Estimates, from a fitted model

compound | ML-estimated static relative permittivity
MoCs2H4Cl4O4 | 5.9
GePbWO6 | 34.5
In0.63B0.37N | 12.4
Ba2La0.75Ce0.016Y0.25NbO6.032 | 44.8
gallium carbide GaC | 15.2
terbium cobalt sulfide TbCoS3 | 18.1
Li2Si2Pb2O7 | 14.7
CsO3 (cesium ozonide) | 6.1